Output of a DFT surrogate for known or invented materials (not calculations).

Crystal	Method	Interfacial energy γ [J/m2]
film of TaN on AlGaN2 (10-10)	ML-r2SCAN	-0.97
film of Nb5Sb4 on c-BN (110)	ML-r2SCAN	3.65
TiB2 on GaP(110)	ML-r2SCAN	1.88
film of Pt7Cu on GaN (10-10)	ML-r2SCAN	1.32
film of Pd3Sn on InAlAs2 (110)	ML-r2SCAN	0.51
film of CaMg2 on diamond (111)	ML-r2SCAN	2.96
YC2 on Si(001)	ML-r2SCAN	0.24
film of TiPt3 on ZnTe (001)	ML-r2SCAN	1.05